These calculated values have been blurred a little, so none is exact

Q: What does approximate HSE06 give for mobile interstitial N, q = +3 in Ga2O3 (C2/m) (β-phase)?
A: The kinetic barrier to long-range diffusion (along [0 1 0]) is 0.41 eV.

Q: What does approximate r2SCAN give for diffusing C interstitials [0] in zinc-blende GaP?
A: The long-range migration barrier (in all three dimensions) is 1 eV.

Task: estimate the approximate r2SCAN result for interstitial Zn diffusion in SiC (P63mc) (4H, charge 0).
Answer: migration barrier (within the (0 0 1) plane) 0.66 eV

Task: estimate the approximate HSE06 result for the +1 state of interstitially diffusing Fe in La2O3 (P-3m1) (hexagonal, unpaired electrons: 3).
Answer: energy barrier for diffusion (excluding formation) (within the (0 0 1) plane) 0.88 eV

Task: estimate the approximate r2SCAN result for substitutional In on the Zn sublattice diffusing with a Zn vacancy with charge -1 in ZnS (F-43m) (zinc-blende).
Answer: migration barrier (in all three dimensions) 1.52 eV

Task: estimate the approximate r2SCAN result for migration of interstitial lithium in GaSb (F-43m) (zinc-blende, charge +1).
Answer: migration enthalpy (in all three dimensions) 0.95 eV

Task: estimate the approximate r2SCAN result for Mn on interstitial sites in charge state +1 in C (diamond-cubic).
Answer: migration enthalpy (in all three dimensions) 2.22 eV

Task: estimate the approximate r2SCAN result for Al-site Y with an adjacent Al vacancy [-3] in Al2O3 (R-3c) (corundum).
Answer: activation energy for migration (in all three dimensions) 2.21 eV

Task: estimate the approximate r2SCAN result for Al migration by the interstitial mechanism in ZnSe (F-43m) (zinc-blende, charge +3) (remark: In r2SCAN a form with the displaced host atom further from the guest, or the host further rearranged, lies up to 0.2 eV below the lowest compact form).
Answer: migration barrier (in all three dimensions) 1.78 eV

Task: estimate the approximate r2SCAN result for F in interstitial configuration, q = -1 in SrTiO3 (tetragonal).
Answer: diffusion barrier (within the (1 1 0) plane) 0.73 eV

Task: estimate the approximate HSE06 result for interstitial Cr with charge +1 in GaAs (F-43m) (zinc-blende, unpaired electrons: 5).
Answer: migration barrier (in all three dimensions) 0.19 eV

Task: estimate the approximate r2SCAN result for Al interstitial in charge state +3 in GeO2 (P42/mnm) (rutile).
Answer: rate-limiting migration barrier (along [0 0 1]) 0.63 eV